Output of a DFT surrogate for possibly hypothetical materials:

* O₅Sb₂V [No. 15]: ML-r2SCAN+U shifted to the HSE06 gap optical absorption edge at 1 μm⁻¹ (direct transitions only) 3.74 eV
* KCuGaF6 [P21/c]: ML-r2SCAN shifted to the HSE06 gap optical absorption edge at 1 μm⁻¹ (direct transitions only) 4.95 eV
* LuRb₄S₈Y₃ [No. 166]: ML-r2SCAN shifted to the HSE06 gap with spin–orbit coupling optical absorption edge at 1 μm⁻¹ (direct transitions only) 3.57 eV
* BaGeS₈Ta₂ [No. 147]: ML-r2SCAN shifted to the HSE06 gap optical absorption edge at 1 μm⁻¹ (direct transitions only) 1.69 eV
* KCrCsS4 [Cm]: ML-r2SCAN shifted to the HSE06 gap optical absorption edge at 1 μm⁻¹ (direct transitions only) 1.94 eV
* C₃₀H₂₄Cl₂CuF₄O₂ [No. 2]: ML-r2SCAN+rVV10 shifted to the HSE06 gap optical absorption edge at 1 μm⁻¹ (direct transitions only) 2.95 eV
* AlGaMg₃Se₆ [No. 19]: ML-r2SCAN shifted to the HSE06 gap optical absorption edge at 1 μm⁻¹ (direct transitions only) 3.39 eV
* C₁₁H₁₇NO [No. 5]: ML-r2SCAN+rVV10 shifted to the HSE06 gap optical absorption edge at 1 μm⁻¹ (direct transitions only) 5.49 eV
* AlNiO₇Sm₃ [No. 173]: ML-r2SCAN shifted to the HSE06 gap optical absorption edge at 1 μm⁻¹ (direct transitions only) 4.94 eV
* Br₂F₂Ru [No. 65]: ML-r2SCAN+rVV10 shifted to the HSE06 gap optical absorption edge at 1 μm⁻¹ (direct transitions only) 2.41 eV
* BrCl₂KLiNa [No. 156]: ML-r2SCAN+rVV10 shifted to the HSE06 gap optical absorption edge at 1 μm⁻¹ (direct transitions only) 5.79 eV
* ordered Mg₀.₅Zn₀.₅S [No. 8]: ML-r2SCAN shifted to the HSE06 gap optical absorption edge at 1 μm⁻¹ (direct transitions only) 3.91 eV
* I₃NdSc [No. 12]: ML-r2SCAN+rVV10 shifted to the HSE06 gap optical absorption edge at 1 μm⁻¹ (direct transitions only) 1.08 eV
* Ac₂MgO₆V [No. 148]: ML-r2SCAN+U shifted to the HSE06 gap optical absorption edge at 1 μm⁻¹ (direct transitions only) 2.84 eV
* HfO₆Sc₂V [No. 146]: ML-r2SCAN+U shifted to the HSE06 gap optical absorption edge at 1 μm⁻¹ (direct transitions only) 3.02 eV
* Br₆GaIn₂Np [No. 146]: ML-r2SCAN+rVV10 shifted to the HSE06 gap optical absorption edge at 1 μm⁻¹ (direct transitions only) 3.39 eV